Formula, Space group, System, Method, Remark, Result
amorphous Si63Sr26Zr11 oxide, -, -, ML-r2SCAN with HSE06's shift, a learned potential made the glass; this method failed a lab check, estimated E_Tauc 5.91 eV
AgSi on top of amorphous hafnium oxide, -, -, ML-r²SCAN, a learned potential made the glass, unrelaxed work of adhesion 1.26 J/m^2
NiSi (nickel monosilicide), P4/mmm, "Si–Ni exchange defect, charge: 0", ML-r²SCAN, -, site-exchange energy for two neighboring atoms 1.67 eV
K₂RbPu₂PaP₆O₂₄, P2₁/c, plutonium-site vacancy (V(Pu)), ML-r2SCAN with HSE06 band edges, further charges may be stable, (+/0) thermodynamic transition level above the valence band edge 0.86 eV
"SrZrₓSn₁₋ₓO₃ (x = 0.75)/Ba₀.₅Sr₀.₅Sn₀.₂₅Ti₀.₇₅O₃ interface, strained to BiScO₃ (001)", -, -, an ML model of a dielectric-dependent hybrid+SOC, this method failed a lab check, conduction-band offset (Ba₀.₅Sr₀.₅Sn₀.₂₅Ti₀.₇₅O₃ minus SrZr₀.₇₅Sn₀.₂₅O₃) -2.16 eV
NaAgMnTe₂ (sodium silver manganese telluride), Immm, (011)-oriented surface, ML-r2SCAN+rVV10, -, surface energy γ 0.37 J/m^2
Mn₂In₂Ge (manganese indium germanide), P3̄m1, -, ML-GGA-PBEsol, -, estimated band-gap energy 0.00 eV
Zn-Ni-Ru-Pt compound Zn₂Ni₃Ru₂Pt₃, P6₃/mcm, -, ML-r²SCAN, -, formation energy from the elements -0.13 eV atom⁻¹
Zn₂TiIr₅B₂ (zinc titanium iridium boride), P4/mbm, "neutral zinc-site vacancy (V(Zn)), Zn-rich chemical potentials", ML-r²SCAN, -, defect formation energy 1.75 eV
P3̄m1 BaMg₂Sb₂(0001) grown on Fm3̄m sodium chloride (100), -, -, ML-r2SCAN+rVV10 with HSE06 band edges, -, valence-band offset (BaMg₂Sb₂ minus NaCl) 4.49 eV
Sr₄Pd₁₅Sb (strontium palladium antimonide), P4/mmm, "Sr–Sb exchange defect, charge: 0", ML-r²SCAN, -, site-exchange energy for two neighboring atoms 0.68 eV
SrCaLa17P12S7, P1, -, ML-HSE, -, estimated band-gap energy 0.00 eV
amorphous Si67Y25Al8 oxynitride with 9% N, -, -, ML-r²SCAN, a learned potential made the glass, estimated bandgap with tail states 4.08 eV
HoNiP (holmium nickel phosphide), P6₃/mmc, -, ML-r²SCAN, -, room-temperature resistivity 29.2 μΩ·cm
amorphous Ca43Hf23Ta18Zr16 oxide, -, -, ML-r²SCAN, a learned potential made the glass, DC dielectric constant 17.2
ML hafnium diselenide supported on titanium disulfide, -, -, ML-r2SCAN+rVV10, -, rigid work of separation 0.24 J/m^2
BiLuO3/PbHf0.5Ti0.5O3 on LaScO3(001), -, -, an ML model of a dielectric-dependent hybrid+SOC, this method failed a lab check, valence-band offset (BiLuO₃ minus PbHf₀.₅Ti₀.₅O₃) 0.16 eV
P2₁/m hafnium trisulfide (001) grown on P2₁/c SnON(100), -, -, ML-r2SCAN+rVV10 with HSE06 band edges, -, valence-band offset (HfS₃ minus SnON) -1.06 eV
amorphous Zr42Si38B13Ni7, -, -, ML-r²SCAN, a learned potential made the glass; the modulus is about 15% above a fully relaxed glass's, Young modulus 150 GPa
Ca₁₃Mg₁₁N₁₂ (calcium magnesium nitride), P1, (001)-oriented surface, ML-r²SCAN, -, surface energy γ 0.68 J/m^2
W₂CuGe₂ (tungsten copper germanide), P4/mbm, (211)-oriented surface, ML-r²SCAN, -, COOH adsorption energy using the regularized-restored SCAN (r²SCAN) functional -1.73 eV
Ti₂SbTe₂ in bilayer form, -, -, ML-r2SCAN+rVV10, this method failed a lab check, W_sep 0.382 J/m^2
V-Rh-Au compound V₆RhAu, Pm3̄, (111)-oriented surface, ML-r²SCAN, -, surface energy γ 2.71 J/m^2
calcium monosilicide/AlGaN₂(0001̄) contact, -, -, ML-r2SCAN with HSE06 band edges, this method failed a lab check, electron barrier height 2.14 eV